Calculated results with some random noise added

zincblende gallium(III) arsenide in F-43m, #216, (Se_As + Se_As) complex by approximate HSE06 hybrid DFT → binding energy (positive if they attract) (between neutral defects) 0.05 eV
beta-Ga2O3 in C2/m, S on O's site next to interstitial H by approximate HSE06 hybrid DFT (remark: S_O–H_i(+5) may not be converged; the host may rearrange around S_O–H_i(+5); S_O(+4) may not be converged; the host may rearrange around S_O(+4)) → binding energy (positive if they attract) (S_O(+4) + H_i(+1) → S_O–H_i(+5)) -1.08 eV